Source of all values: a machine-learned model estimating the named method's output, not calculations or measurements. Some random noise has been added.

For the Be3BiV complex in Si (Fd-3m) (remark: all defects neutral), surrogate HSE06 gives the total vacancy-dopant binding energy as 7.1 eV.
The pair binding energy (energy of the isolated neutral defects minus that of the neutral pair) that surrogate HSE06 assigns to zinc-blende ZnTe containing interstitial Sc and the Si_Zn substitutional defect as nearest neighbours is 0.49 eV.
For a dopant-vacancy complex of composition GeB3V in silicon, the surrogate HSE06 overall cluster binding energy (all species neutral, positive when more stable than the fully separated parts) is about 2.68 eV.
The entry for Pd(111) in contact with A-type sesquioxide-type La2O3(0001) across an interface containing 7.5 O atoms per square nanometre (remark: this method failed a lab check: a work of adhesion's change between two substrates) records the surrogate r2SCAN+rVV10 film-substrate work of separation (including relaxation, with the impurity remaining on the surface where it is more stable) as 1.1 J/m².
